Machine-learning estimates, not calculations

| compound | case | theory | remark | result |
|---|---|---|---|---|
| monoclinic HfO2 | complex of lithium replacing a hafnium atom and interstitial fluorine | ML-predicted HSE06 | shallow levels aren't counted | thermodynamic -2/-4 level above the valence band 2.53 eV |
| 3C-SiC | B substituting for Si paired with a Ni atom at an interstitial site | ML-predicted HSE06 | - | stabilization energy of the pair in B_Si(0) + Ni_i(+1) → B_Si–Ni_i(+1) 1.89 eV |